Neural-network predictions for materials that may not exist (not first-principles results)

1. Cu3Fe7 [C2/m]: ML-r²SCAN bulk modulus K 168 GPa
2. HfCr6Nb4 [P-6m2, No. 187]: ML-r²SCAN bulk modulus K 159 GPa
3. AgTe3O6 [Cmmm, No. 65]: ML-HSE06 predicted electronic band gap 1.42 eV
4. HfN(100)–monolayer PbI2 interface: ML-r2SCAN+rVV10 with HSE06 band edges (remark: this method failed a lab check) n-type Schottky barrier height 0.51 eV